NiPt8Cu2 in C2/m was studied in ML-r²SCAN, where its solar-weighted absorptance of an optically thick sample equals 25.8 %.